Machine-learning estimates for possibly hypothetical materials (not calculations):

Crystal & Symmetry & Case & Theory & Remark & (+/0) CTL above the VBM [eV] \\
\hline
Cs7Rb7Ca2Cd7Sn8 & Pm-3m & Cs vacancy & ML-r2SCAN with HSE06 band edges & further charges may be stable & 0.1 \\